Machine-learning estimates, not calculations

Within ML-HSE06, the Mn–In complex (Mn_Zn–Inᵢ) in indium gallium zinc oxide in #10 (compositionally ordered alloy) is found to have an E_bind (energy cost of separating the pair) for Mn_Zn[0] + Inᵢ[2+] ⇌ (Mn_Zn-Inᵢ)[2+] of 0.94 eV.
The vacancy–Ni complex (v_C–Niᵢ) in zinc-blende carborundum was studied in ML-estimated HSE06, where its E_bind (energy cost of separating the pair) for E_F = E_v + E_g/2 equals 1.18 eV.